# Output of a DFT surrogate for materials that may not exist

La₄AgGa₃ (P4/mmm, tetragonal) | ML-r2SCAN | cohesive energy with spin-orbit coupling 3.9 eV/atom
CuAl₂(101) on a ferroelectric orthorhombic HfO₂(100) substrate | ML-r2SCAN+rVV10 with HSE06 band edges (remark: this method failed a lab check) | hole barrier 4.8 eV